Estimated by a model fitted to DFT

crystal, functional, remark, W_sep [J/m^2]
R-3m RbHoS2(0001) on Fm-3m Na2Se(111), ML-r2SCAN+rVV10, -, 0.5
P6_3/mmc CaIn2P2(0001)/F-43m BAs(111)B junction, ML-r2SCAN+rVV10, -, 1.8
Cmcm YGe(111)/I4_1/amd YSi2(001) junction, ML-r2SCAN+rVV10, -, 1.9
P4_2/mmc PtS(100)/Cmcm CaSO4(100) junction, ML-r2SCAN+rVV10, -, 0.4
P4_2/mnm V8N(100)/Ia-3 Dy2O3(110) junction, ML-r2SCAN+rVV10, this method failed a lab check: work of separation, 2.5
Cmcm TiSi2(021) on P63/mmc YSF(10-10), ML-r2SCAN+rVV10, this method failed a lab check: work of separation, 0.6
P-3m1 Ta2C(01-11)/F-43m ZnS(100) junction, ML-r2SCAN+rVV10, this method failed a lab check: work of separation, 2.2
P4_2/mnm RuO2(110)/R-3m Sr2NBr(10-11) junction, ML-r2SCAN+rVV10, this method failed a lab check: work of separation, 1.4